Estimates for ideal, clean interfaces

1. WP$_{2}$(021) on Ac$_{2}$O$_{3}$(01$\bar{1}$1): ML-predicted r2SCAN+rVV10 (remark: this method failed a lab check: work of separation) work of separation 1.48 J/m²
2. ScSi(010) on cubic HfO$_{2}$(110): ML-predicted r2SCAN+rVV10 (remark: this method failed a lab check: work of separation) work of separation 2.15 J/m²
3. Ti$_{3}$Al(10$\bar{1}$0) on cubic HfO$_{2}$(111): ML-predicted r2SCAN+rVV10 (remark: this method failed a lab check: work of separation) work of separation 2.1 J/m²
4. NiMnSb(110) on GaAsO$_{4}$(01$\bar{1}$2): ML-predicted r2SCAN+rVV10 (remark: this method failed a lab check: work of separation) work of separation 1.36 J/m²
5. NbB$_{2}$(0001) on HoHg(111): ML-predicted r2SCAN+rVV10 work of separation 3.52 J/m²
6. P63/mmc Re(0001) on P21 Te2O5(100): ML-predicted r2SCAN+rVV10 (remark: this method failed a lab check: work of separation) work of separation 3.22 J/m²
7. Cr$_{2}$AlC(0001) on KNiF$_{3}$(100): ML-predicted r2SCAN+rVV10 (remark: this method failed a lab check: work of separation) work of separation 1.01 J/m²
8. HfH$_{2}$(112) on Hf(10$\bar{1}$1): ML-predicted r2SCAN+rVV10 work of separation 2.95 J/m²